A fitted model's guesses for known or invented materials.

Q: What does ML-r2SCAN give for PdSc3Ti3 (space group P6_3/m)?
A: The interband ε2 (0.75 eV) is 51.

Q: What does ML-r2SCAN give for Li2CuZrS4 (space group I-4)?
A: The interband ε2 (0.75 eV) is 5.

Task: estimate the ML-r2SCAN result for Ni7Nb3 (space group P2_1).
Answer: interband ε2 (0.75 eV) 60

Q: What does ML-r2SCAN give for PtLaSr2Ba (space group I2_12_12_1)?
A: The interband ε2 (0.75 eV) is 36.

Q: What does ML-r2SCAN give for Pd7V (space group R-3m)?
A: The interband ε2 (0.75 eV) is 94.

Q: What does ML-r2SCAN give for AuPt2BeO6 (space group Cmmm)?
A: The interband ε2 (0.75 eV) is 1.4.

Q: What does ML-r2SCAN give for NiPt5Zn4 (space group P4/mmm)?
A: The interband ε2 (0.75 eV) is 38.

Task: estimate the ML-r2SCAN result for SnZn2Hf4Ti (space group P4/mmm).
Answer: interband ε2 (0.75 eV) 47